Neural-network predictions

[ML-r²SCAN] CdLaO5Ti2 (#123): intraband plasma frequency = 2.5 eV
[ML-r²SCAN] Ti5Pd4Cu (Pmmm): intraband plasma frequency = 4.2 eV
[ML-r2SCAN+rVV10] InSTe2Y4 (#156): intraband plasma frequency = 2.6 eV
[ML-r²SCAN] Al6Au3Cu6PtZn2 (#6): intraband plasma frequency = 5.9 eV
[ML-r²SCAN] Ca3Ag4Bi7 (C2/m): intraband plasma frequency = 3.4 eV
[ML-r²SCAN] CoIn5Ni9Y6 (#2): intraband plasma frequency = 2.3 eV
[ML-r²SCAN] AlFe2Mg2Nb2Ni7Pt2 (#156): intraband plasma frequency = 2.3 eV
[ML-r²SCAN] B4Co3Fe3Ge2 (#25): intraband plasma frequency = 2.6 eV
[ML-r²SCAN] AuMgRh3Sn (#129): intraband plasma frequency = 4.3 eV
[ML-r²SCAN] Ho3Pt4 (#148): intraband plasma frequency = 3.0 eV
[ML-r²SCAN] AuPd6SbSr2 (#12): intraband plasma frequency = 3.1 eV
[ML-r²SCAN] AgAl2Au2Sc (#164): intraband plasma frequency = 5.5 eV
[ML-r²SCAN] Fe5Mg4Y5Zr6 (#189): intraband plasma frequency = 1.7 eV
[ML-r²SCAN] Co7Rh3 (#12): intraband plasma frequency = 5.9 eV
[ML-r2SCAN+rVV10] Ba4Au2SeS (P1): intraband plasma frequency = 1.6 eV
[ML-r²SCAN] Ag2Fe4Pd2Sr3 (#71): intraband plasma frequency = 2.6 eV
[ML-r²SCAN] Tm5Mg5ScTiN8 (Cm): intraband plasma frequency = 2.7 eV
[ML-r²SCAN] Au4Ba2InZn3 (#115): intraband plasma frequency = 4.1 eV
[ML-r²SCAN] Sc4Ag2RhSn (P4/mmm): intraband plasma frequency = 3.8 eV
[ML-r²SCAN] MgMn4S6 (#2): intraband plasma frequency = 1.1 eV
[ML-r²SCAN] Al4Au7Ca3 (#12): intraband plasma frequency = 4.2 eV
[ML-r2SCAN+rVV10] S3Te2 (#44): intraband plasma frequency = 1.7 eV
[ML-r²SCAN] BaCaRu2Si2 (#99): intraband plasma frequency = 1.9 eV
[ML-r2SCAN, from the Fermi surface] LiNi2Ti (#139): average plasma frequency ω_p = 4.6 eV
[ML-r²SCAN] Mg11PdY (#47): intraband plasma frequency = 4.4 eV
[ML-r²SCAN] AgPt4Rh2Sn3 (#115): intraband plasma frequency = 4.2 eV
[ML-r²SCAN] Au6Hf9Ta2Zr (#123): intraband plasma frequency = 3.8 eV
[ML-r²SCAN] Ta4NbIn (C2/m): intraband plasma frequency = 3.8 eV
[ML-r²SCAN] Fe16In3Ir8Ti9 (#12): intraband plasma frequency = 2.4 eV
[ML-r²SCAN] BiNaSbZn (#139): intraband plasma frequency = 4.6 eV
[ML-r2SCAN+rVV10] BiSc2Se (#194): intraband plasma frequency = 3.2 eV
[ML-r²SCAN] La4MgNi (#15): intraband plasma frequency = 2.1 eV